Estimates from a network trained on simulations for real and hypothetical materials (not calculations).

Task: estimate the ML-r²SCAN result for Sr solute in Mo at 450 K.
Answer: intergranular segregation free energy -2.2 eV

Q: What does ML-r²SCAN give for In solute in Rh at 550 K?
A: The intergranular segregation free energy is -0.5 eV.